Surrogate-model predictions

When TiRe (100) covered by Co2FeAl (100) is calculated with surrogate r2SCAN+rVV10, the ideal work of separation (W_sep) is 4.6 J/m². We ran surrogate r2SCAN+rVV10 on cubic HfO2 (110) covered by Ni2Si (100) (remark: this method failed a lab check: work of separation) and found that its ideal work of separation (W_sep) is 1.8 J/m². When MgWO4 (010) covered by CaSb2O6 (11-20) is calculated with surrogate r2SCAN+rVV10, the ideal work of separation (W_sep) is 1.3 J/m². We ran surrogate r2SCAN+rVV10 on Cu6Sn5 (100) covered by TiSi (110) and found that its ideal work of separation (W_sep) is 2.4 J/m². We ran surrogate r2SCAN+rVV10 on Fddd TiSi2(001) on P3221 SiO2(10-10) (remark: this method failed a lab check: work of separation) and found that its ideal work of separation (W_sep) is 2.5 J/m². When InSb (100) covered by RuAl2 (111) is calculated with surrogate r2SCAN+rVV10, the ideal work of separation (W_sep) is 1.4 J/m². When Zr(0001) on MgCO3(10−14) (calcite structure) is calculated with surrogate r2SCAN+rVV10 (remark: this method failed a lab check: a work of adhesion's change between two substrates), the separation work is 0.9 J/m². We ran surrogate r2SCAN+rVV10 on CaAg (010) covered by TiSi2 (111) (Fddd) and found that its ideal work of separation (W_sep) is 1.8 J/m². We ran surrogate r2SCAN+rVV10 on TiSe (10-10) covered by TiAlN2 (001) [rock salt (100)] and found that its ideal work of separation (W_sep) is 1 J/m². We ran surrogate r2SCAN+rVV10 on Ta5Ge3 (101) covered by WN (0001) and found that its ideal work of separation (W_sep) is 5.7 J/m². We ran surrogate r2SCAN+rVV10 on Pm-3m ScRh3(100) on I4/mcm Ta2Si(101) and found that its ideal work of separation (W_sep) is 5.4 J/m². When NaInSe2 (11-20) covered by TaSi2 (10-10) is calculated with surrogate r2SCAN+rVV10 (remark: this method failed a lab check: work of separation), the ideal work of separation (W_sep) is 1.6 J/m². We ran surrogate r2SCAN+rVV10 on Ag2O (100) covered by SnO2 (110) and found that its ideal work of separation (W_sep) is 1.2 J/m². When Mo (110) covered by cubic La (100) is calculated with surrogate r2SCAN+rVV10, the ideal work of separation (W_sep) is 3 J/m². We ran surrogate r2SCAN+rVV10 on Be(0001) on Nb2O5(111) (B-type pentoxide structure) (remark: this method failed a lab check: a work of adhesion's change between two substrates) and found that its separation work is 1.3 J/m². When Bi (0001)/Nb2C (01−11) (anti-CdI2 structure) is calculated with surrogate r2SCAN+rVV10 (remark: this method has passed no lab check, and failed one on pairs that react), the separation work is 1.5 J/m². We ran surrogate r2SCAN+rVV10 on Co (0001)/LaAlO3 (10−10) (rhombohedral perovskite structure) (remark: this method failed a lab check: a work of adhesion's change between two substrates) and found that its separation work is 1.2 J/m². When P-3m1 Sb2Te(0001) on Pm-3m FeNi3(111) is calculated with surrogate r2SCAN+rVV10, the ideal work of separation (W_sep) is 1.8 J/m². We ran surrogate r2SCAN+rVV10 on Ho2O2Se (0001) covered by Sb2Te3 (0001) and found that its ideal work of separation (W_sep) is 0.3 J/m². We ran surrogate r2SCAN+rVV10 on Cu (111) covered by Co2Si (101) and found that its ideal work of separation (W_sep) is 3.7 J/m². We ran surrogate r2SCAN+rVV10 on Ba3P4 (010) covered by Au (100) (remark: this method failed a lab check: work of separation) and found that its ideal work of separation (W_sep) is 1.3 J/m². When Fm-3m Co2MnSi(111) on Pm-3m FeNi3(100) is calculated with surrogate r2SCAN+rVV10, the ideal work of separation (W_sep) is 4.6 J/m². When Ni3Se2 (01-12) covered by TaSe3 (001) is calculated with surrogate r2SCAN+rVV10, the ideal work of separation (W_sep) is 0.4 J/m². When I4/mcm Ir3Si(001) on P4/nmm SmSF(001) is calculated with surrogate r2SCAN+rVV10 (remark: this method failed a lab check: work of separation), the ideal work of separation (W_sep) is 2.2 J/m².